Estimates, from a fitted model

Columns: ML-estimated direct gap [electronvolts]; ML-estimated band gap [eV]; ML-estimated bulk modulus K [GPa]
La1.1Bi0.9S3 1.39 1.03 60
IrP3Pb3 0.56 0.39 73
LaMn0.9Mg0.1O3 1.52 1.30 136
Ce0.25La0.75Fe4As12 0.09 0.04 121
Ba0.49Sr0.51TiO3 3.73 3.37 146
As2CsSbSe6 1.54 1.46 17.9
AsCNa3O7Zn 5.55 4.55 52
Li2O3Se 5.81 5.27 40.1